Machine-learning estimates, not calculations

[ML-predicted r²SCAN+rVV10] P63/mmc Be(10-10) on P6/mmm CoSn(0001): work of separation (WoS) = 4.23 J/m2
[ML-predicted r²SCAN+rVV10] Ir3Si(101) [I4/mcm] deposited on Nb6C5(11-1) [C2/m]: work of separation (WoS) = 4.09 J/m2